Estimates for ideal, clean interfaces

{"formula": "cubic LaPd3(111) on top of orthorhombic PtGe(011)", "xc": "ML-predicted r²SCAN+rVV10", "work of interfacial separation [J/m²]": 2.41}
{"formula": "Pm-3n Nb3Sn(100) on Fm-3m CdO(100)", "xc": "ML-predicted r²SCAN+rVV10", "remark": "this method failed a lab check: work of separation", "work of interfacial separation [J/m²]": 2.32}
{"formula": "cubic ScSb(100) on top of tetragonal TaAs(001)", "xc": "ML-predicted r²SCAN+rVV10", "work of interfacial separation [J/m²]": 2.61}
{"formula": "orthorhombic TiGe2(010) on top of cubic SrTl(111)", "xc": "ML-predicted r²SCAN+rVV10", "work of interfacial separation [J/m²]": 1.47}